Estimated by a model fitted to DFT

At the ML-estimated r²SCAN+rVV10 level, Sr (111) bonded to TaB (101) (remark: this method has passed no lab check, and failed one on pairs that react) shows an ideal work of separation (W_sep) of 1.92 J m⁻².

According to ML-estimated r²SCAN+rVV10, Hf2S (0001) [P63/mmc] grown on Ir3Ge7 (110) [Im-3m] has a separation work of 3.7 J m⁻².

At the ML-estimated r²SCAN+rVV10 level, HfB12 (110) [Fm-3m] grown on Pd4S (001) [P-421c] shows a separation work of 4.35 J m⁻².

According to ML-estimated r²SCAN+rVV10, Mg3NF3 (100) [Pm-3m] grown on InSb (100) [F-43m] has a separation work of 0.52 J m⁻².

At the ML-estimated r²SCAN+rVV10 level, Fm-3m PtIn2(111) on Cmcm Nb2B3(010) shows a separation work of 2.67 J m⁻².

According to ML-estimated r²SCAN+rVV10, HoTl (110) [Pm-3m] grown on V3B4 (001) [Immm] has a separation work of 3.3 J m⁻².

According to ML-estimated r²SCAN+rVV10, HoS (100) [Fm-3m] grown on Fe3O4 (100) [Fd-3m] has a separation work of 2.15 J m⁻².

According to ML-estimated r²SCAN+rVV10, Pm-3m ScAl3(111) on I4/mmm SnF4(001) (remark: this method failed a lab check: work of separation) has a separation work of 1.71 J m⁻².

According to ML-estimated r²SCAN+rVV10, Er (0001) [P63/mmc] grown on LuMg (110) [Pm-3m] has a separation work of 2.19 J m⁻².

At the ML-estimated r²SCAN+rVV10 level, P63/mmc Ti2InN(0001) on I4/mmm Sr2TiO4(001) (remark: this method failed a lab check: work of separation) shows a separation work of 1.21 J m⁻².

At the ML-estimated r²SCAN+rVV10 level, CrB4 (100) [Pnnm] grown on GeO2 (10-10) [P3121] (remark: this method failed a lab check: work of separation) shows a separation work of 3.3 J m⁻².

According to ML-estimated r²SCAN+rVV10, I4/mcm Hf2Si(001) on P4/mmm BaNb4O6(001) has a separation work of 3 J m⁻².

At the ML-estimated r²SCAN+rVV10 level, La (111) bonded to V-ended V3Si (001) (remark: this method has passed no lab check, and failed one on pairs that react) shows an ideal work of separation (W_sep) of 2.85 J m⁻².

According to ML-estimated r²SCAN+rVV10, P63/mcm Zr5Si3(10-10) on I41/amd Mo2N(100) has a separation work of 3.59 J m⁻².

According to ML-estimated r²SCAN+rVV10, Rb2SnCl6 (100) [Fm-3m] grown on ZrO2 (110) [Pca21] has a separation work of 0.43 J m⁻².

According to ML-estimated r²SCAN+rVV10, ScPd3 (110) [Pm-3m] grown on Gd2BiO2 (101) [I4/mmm] has a separation work of 1.88 J m⁻².